ML-r2SCAN meta-GGA gives Na4(H3AsO4)(HSO4)2(SO4) (P-1) an atomic volume of 11.4 Å3/atom.

ML-r2SCAN meta-GGA gives the yttrium scandium silicide Y2Sc3Si4 (No. 14) an atomic volume of 20.4 Å3/atom.

ML-r2SCAN+U gives the sodium copper vanadium oxide NaCuV3O9 (No. 19) an atomic volume of 12.8 Å3/atom.

ML-r2SCAN+U gives MnHf2(PO4)2 (P21/c) an atomic volume of 13.0 Å3/atom.